# Learned estimates of DFT results for known or invented materials (not calculations)

crystal & symmetry & case & functional & remark & result \\
\hline
amorphous Ni$_{72}$Si$_{6}$B$_{22}$ alloy & - & - & ML-r2SCAN & a learned potential made the glass & energy of formation ΔE$_{f}$ -0.18 eV/atom \\
cubic AgAl$_{5}$O$_{8}$ & F-43m, #216 & - & ML-r2SCAN & - & incompressibility 202 GPa \\
cubic strontium selenide & Fm-3m, #225 & $\mathrm{N_{Se}}$ center & ML-r2SCAN+rVV10 with HSE06 band edges & further charges may be stable & (−/0) defect level above the top of the valence band 1.47 eV \\
BaPd(010) (Cmcm)/molybdenum diselenide (0001) (P6$_{3}$/mmc) & - & - & ML-r2SCAN+rVV10 & this method failed a lab check & work of separation W$_{sep}$ 0.70 J/m² \\
In$_{0.1875}$Al$_{0.3125}$Ga$_{0.5}$P/InAlP (In content 25%) heterojunction on a (001) GaAs$_{0.625}$P$_{0.375}$ substrate & - & - & ML-HSE06 with spin–orbit coupling & this method failed a lab check & E$_{c}$(second layer) - E$_{c}$(first layer) -0.20 eV \\
Zr-ended strontium zirconate (010) covered by niobium(110) & - & - & ML-r2SCAN+rVV10 & this method failed a lab check & work of separation W$_{sep}$ 1.81 J/m² \\
tetragonal LaY$_{3}$SiSe$_{3}$S$_{5}$ & I-42m, #121 & - & ML-r2SCAN & - & predicted VBM–CBM gap 2.33 eV \\
molybdenum disilicide (101) covered by nickel(111) & - & - & ML-r2SCAN+rVV10 & this method failed a lab check & work of separation W$_{sep}$ 4.33 J/m² \\
lutetium monosulfide (100) (Fm-3m) deposited on zirconium germanate (001) (I4$_{1}$/a) & - & - & ML-r2SCAN+rVV10 with HSE06 band edges & this method failed a lab check & Schottky barrier to the conduction band 0.83 eV \\
trigonal K$_{3}$AgW$_{2}$O$_{8}$ & P-3m1, #164 & - & ML-r2SCAN & - & hole mass 11.8 m0 \\
(100) cubic Zr$_{6}$TiSr$_{8}$ surface & Fm-3m, #225 & - & ML-RPBE & - & RPBE ΔE$_{ads}$(*H) -0.69 eV \\
tetragonal Ru$_{2}$TlAs$_{2}$ & P4/mbm, #127 & $\mathrm{V_{As}}^{0}$ center, As-rich & ML-r2SCAN & - & formation energy E$_{f}$ 1.98 eV \\
hexagonal tungsten carbide & P-6m2, #187 & - & ML-r2SCAN & - & average linear thermal expansion coefficient at room temperature 3.6 ppm/°C \\
GaBO3 & C2/m & (001) surface & an ML model of the study of adsorption in HSE06 (starting from r2SCAN+rVV10's structures) & - & ΔE$_{ads}$(H$_{2}$O) at the HSE06 level -1.04 eV \\
monoclinic C$_{4}$H$_{10}$INO & P2$_{1}$/c, #14 & - & ML-r2SCAN+rVV10 & - & shear modulus 5.1 GPa \\
La$_{3}$Cd gate electrode on a-ZrO$_{2}$ & - & - & ML-r2SCAN & a learned potential made the glass; this method failed a lab check & WF_eff 3.58 eV \\
Sr2CaO3 & P-3m1 & O vacancy, in the growth that favours it most & ML-r2SCAN with HSE06 band edges & further charges may be stable & defect formation energy with E$_{F}$ halfway between the VBM and CBM -0.60 eV \\
(102) tetragonal Al$_{4}$GeAs$_{2}$Se surface & I-42m, #121 & - & ML-r2SCAN+rVV10 & - & surface energy σ 0.92 J/m² \\
amorphous 79TiO$_{2}$·21SiO$_{2}$ & - & - & ML-r2SCAN+rVV10 & a learned potential made the glass & energy of formation ΔE$_{f}$ -3.21 eV/atom \\
(100) triclinic C$_{12}$H$_{8}$Br$_{2}$N$_{4}$Ni surface & P-1, #2 & from the bulk band edges & ML-r2SCAN & - & ionization potential (IP) 5.87 eV \\
Rb3CaCd2F9 & P-3m1 & - & ML-r2SCAN & - & hole mass 2.01 m0 \\
amorphous 60Ta$_{2}$O$_{5}$·40Al$_{2}$O$_{3}$ & - & - & ML-r2SCAN+rVV10 & a learned potential made the glass & modulus of elasticity 102 GPa \\
AgCd2InS4 & I-42m & - & ML-DD-RSH-CAM with spin-orbit coupling & - & predicted VBM–CBM gap 2.35 eV \\
ZnSeTe (Te content 12.5%)/HgMgS (Hg content 25%) heterojunction on a (110) GaAs$_{0.25}$P$_{0.75}$ substrate & - & - & ML-HSE06 with spin–orbit coupling & this method failed a lab check & E$_{c}$(second layer) - E$_{c}$(first layer) -0.44 eV \\